Estimates, from a fitted model

# ML-estimated highest phonon frequency [cm-1]; ML-estimated Debye temperature Θ_D [K]; ML-estimated volume per atom [Å³]; ML-estimated melting point [kelvins]; ML-estimated shear modulus [GPa]
N2PdRb2 = 1132, 196, 22.8, 881, 14.2
Ca0.97Mg0.03SnF6 = 626, 264, 17.23, 1151, 15.7
CePdSb2 = 176, 225, 24.5, 1554, 34.9
LiInCl0.6I3.4 = 339, 124, 37.3, 583, 6.4
Ba5Ca3Mo6Se2O30 = 943, 319, 15.02, 1457, 28.4
B2DyO = 1047, 557, 10.92, 2414, 113
BCl20K3Zr7 = 511, 222, 25.3, 912, 12.9
Ta3Te2 = 205, 194, 22.2, 1961, 31.5
BeZn3H8SO11 = 3210, 401, 9.40, 783, 20.8
Ge3O9SnSr = 920, 416, 14.20, 1700, 41.6
Li2PtO2 = 617, 345, 10.57, 1396, 40.0
Tl2ZnCl4 = 264, 134, 29.1, 569, 7.1
GaLuO4Sr = 726, 419, 13.43, 1987, 66
P-1 Cl6FeSi = 530, 205, 24.4, 529, 8.8
Mn2O = 476, 441, 11.64, 1634, 63
NiS1.38Se0.62 = 446, 356, 16.34, 1085, 49.1
CeO2Y = 441, 397, 15.93, 2550, 70
PtRh2O4 = 662, 329, 11.31, 1615, 57
BaAlGe0.95C0.05H = 1290, 311, 21.3, 1089, 31.3
FNa3Se = 275, 359, 18.47, 1172, 24.6
OsCl3 (osmium(III) chloride) = 406, 165, 22.8, 589, 11.4
MgO6SSr2 = 983, 543, 11.55, 1712, 72
Lu0.98Er0.02OBr = 557, 224, 19.69, 1753, 28.6
Cs2La2Te3O10 = 757, 218, 20.0, 1252, 17.9
C2/c KCrPb1.92Sr0.08O6 = 920, 218, 17.07, 1011, 15.6
GdGeHf = 205, 258, 22.8, 2185, 51
Ge9Zr10 = 280, 414, 18.64, 2315, 80
Br4O15Sm2Ta2Y6 = 765, 346, 15.93, 2024, 48.1
F7K2LiNaSb = 541, 300, 15.03, 775, 16.3
Sm2H2CuS5 = 1311, 299, 17.65, 1175, 31.2
Si0.88Ge0.12 = 514, 554, 20.3, 1461, 61
SbI (antimony monoiodide) = 152, 125, 37.5, 594, 8.3